interface of GaAs with B, pseudomorphic on GaP(110)
functional: ML-HSE06 + spin-orbit coupling
remark: this method failed a lab check
barrier height for holes going from GaAs to B: 0.5 eV

Hg0.3125Zn0.4375Cd0.25S/MgS0.875Se0.125 on MgS(110)
functional: ML-HSE06 + spin-orbit coupling
remark: this method failed a lab check
barrier height for holes going from Hg0.3125Zn0.4375Cd0.25S to MgS0.875Se0.125: 1.0 eV

Al0.0625Ga0.9375As0.5625Sb0.4375/Al0.1875Ga0.8125As on In0.375Al0.625As(001)
functional: ML-HSE06 + spin-orbit coupling
remark: this method failed a lab check
barrier height for holes going from Al0.0625Ga0.9375As0.5625Sb0.4375 to Al0.1875Ga0.8125As: 0.4 eV

interface of GaSb with Ga0.625In0.375Sb, pseudomorphic on In0.25Al0.75Sb(001)
functional: ML-HSE06 + spin-orbit coupling
remark: this method failed a lab check
barrier height for holes going from GaSb to In0.375Ga0.625Sb: 0.1 eV

AlAs/In0.25Al0.125Ga0.625P on GaAs(001)
functional: ML-HSE06 + spin-orbit coupling
remark: this method failed a lab check
barrier height for holes going from AlAs to In0.25Al0.125Ga0.625P: -0.1 eV

interface of InSb0.25P0.75 with In0.25Al0.75As0.1875Sb0.8125, pseudomorphic on AlAs0.4375Sb0.5625(001)
functional: ML-HSE06 + spin-orbit coupling
remark: this method failed a lab check
barrier height for holes going from InP0.75Sb0.25 to In0.25Al0.75As0.1875Sb0.8125: -0.3 eV

GaAs0.1875Sb0.8125/AlAs on InP(001)
functional: ML-HSE06 + spin-orbit coupling
remark: this method failed a lab check
barrier height for holes going from GaAs0.1875Sb0.8125 to AlAs: 1.2 eV

interface of In0.1875Al0.1875Ga0.625As with Ge0.59375Si0.40625, pseudomorphic on Ge(110)
functional: ML-HSE06 + spin-orbit coupling
remark: this method failed a lab check
barrier height for holes going from In0.1875Al0.1875Ga0.625As to Si0.40625Ge0.59375: -0.3 eV